ML estimates (not calculations)

triclinic BaBi6V4O20 (P-1), oxygen vacancy defect (Va_{O})
functional: ML-r²SCAN with HSE06 band edges
remark: further charges may be stable
charge-state transition level (+1/0) referenced to the VBM: 3.5 eV

Ca2V2O7 (C2/m), Cl on O's site
functional: ML-hybrid DFT (HSE06)
remark: further charges may be stable
charge-state transition level (+1/0) referenced to the VBM: 3.0 eV

HgH2PO4 (P21/c), As on O's site
functional: ML-r²SCAN+rVV10 with HSE06 band edges
remark: further charges may be stable
charge-state transition level (+1/0) referenced to the VBM: 1.8 eV

tetragonal Be2Ge5N8 (I-4), lithium at the nitrogen position (Li_{N})
functional: ML-DD-RSH-CAM
remark: further charges may be stable
charge-state transition level (+1/0) referenced to the VBM: 2.6 eV

BaHfCl6 (Cmme), Cl vacancy
functional: ML-DD-RSH-CAM
remark: further charges may be stable
charge-state transition level (+1/0) referenced to the VBM: 5.5 eV

B1 AlN, silicon at the aluminum position (Si_{Al})
functional: ML-DD-RSH-CAM
remark: further charges may be stable
charge-state transition level (+1/0) referenced to the VBM: 6.0 eV

trigonal KSiIO6 (P312), terbium at the potassium position (Tb_{K})
functional: ML-hybrid DFT (HSE06)
remark: further charges may be stable; 4f levels left out
charge-state transition level (+1/0) referenced to the VBM: 3.5 eV

monoclinic BaLaGaO4 (Pm), gallium vacancy defect (Vac_{Ga})
functional: ML-r²SCAN with HSE06 band edges
remark: further charges may be stable
charge-state transition level (+1/0) referenced to the VBM: 1.4 eV

orthorhombic CaCo2O4 (Pnma), nitrogen at the oxygen position (N_{O})
functional: ML-r²SCAN with HSE06 band edges
remark: further charges may be stable
charge-state transition level (+1/0) referenced to the VBM: 0.8 eV

orthorhombic Si2(CN2)N2 (Aea2), phosphorus at the silicon position (P_{Si})
functional: ML-r²SCAN with HSE06 band edges
remark: further charges may be stable
charge-state transition level (+1/0) referenced to the VBM: 3.6 eV

orthorhombic ZnBe2Se3 (Imm2), antisite selenium on the beryllium sublattice (Se_{Be})
functional: ML-hybrid DFT (HSE06)
remark: further charges may be stable
charge-state transition level (+1/0) referenced to the VBM: 0.7 eV

monoclinic ScGa3O6 (Cm), zinc at the gallium position (Zn_{Ga})
functional: ML-r²SCAN with HSE06 band edges
remark: further charges may be stable
charge-state transition level (+1/0) referenced to the VBM: 0.7 eV